Neural-network predictions for known or invented materials:

ML-HSE06 + SOC gives the InxGa1−xSb (x = 0.1875)/AlAs1−xSbx (x = 0.9375) heterojunction on a (001) GaSb substrate (remark: this method failed a lab check) a hole barrier from the first layer into the second of 0.55 eV.
ML-DFT-r2SCAN gives TlHIF7 (space group P-1) an energy of formation of -1.77 eV per atom.
ML-DFT-r2SCAN predicts that a dilute S impurity in Ni (space group Im-3m) has a heat of solution from its element of 0.43 eV.
an ML model of a dielectric-dependent hybrid + SOC gives the β-AlxIn1−xGaO3 (x = 0.75)/β-ScGaO3 heterojunction on a (001) β-Ga2O3 substrate (remark: this method failed a lab check) an electron barrier from the first layer into the second of 0.60 eV.
ML-r²SCAN on a learned potential's paths predicts that Rb_i diffusion in Ti2RbN (space group P6_3/mmc) (path: the easiest) has a migration barrier of 0.23 eV.
ML-DFT-r2SCAN gives Y3Cr2N6 (space group C2/m) a shear modulus of 86 GPa.
ML-DFT-r2SCAN gives a Zr3SN(10-11) slab (space group R-3) a work function of 3.05 eV.
ML-r²SCAN+rVV10 gives P63/mmc Ru(10-10) on Ccce AuSn4(010), fit 3 (remark: this method failed a lab check) a work of separation of 3.05 J/m².
ML-HSE06 + SOC predicts that CdS0.5Se0.5/Al0.875Ga0.125As0.5625P0.4375 on InP(001) (remark: this method failed a lab check) has an electron barrier from the first layer into the second of 0.60 eV.
ML-HSE06 on a learned potential's paths gives vacancy-mediated radium self-diffusion in Ra3SrTi4O12 (space group I4mm) (ion charge: 2, path: the easiest) a migration barrier of 4.19 eV.
ML-DFT-r2SCAN gives an YRh(21-31) slab (space group P6_3/mmc) a surface energy of 1.39 J/m².
ML-DFT-r2SCAN predicts that an YSc3Al(11-20) slab (space group P3m1) has a work function of 3.52 eV.
ML-DFT-r2SCAN predicts that a dilute Zn impurity in W (space group Pm-3n) has a heat of solution from its element of 0.99 eV.
ML-DFT-r2SCAN gives K3Gd(BO3)2 (space group P-3m1) a hole mass of 2.13 m_e.
ML-r²SCAN+rVV10 gives the NbIr3(100) [Pm-3m]/CaF2(111) [Fm-3m] interface, fit 2 (remark: this method failed a lab check) a work of separation of 0.82 J/m².
ML-r²SCAN+rVV10 predicts that ordered K0.5Rb0.3Na0.2Br1.2Cl1.8 (space group Cm) (temperature: 300) has a mean lattice thermal conductivity with one isotope of each element at 300 K by the Boltzmann equation in r2SCAN of 0.36 W/(m K).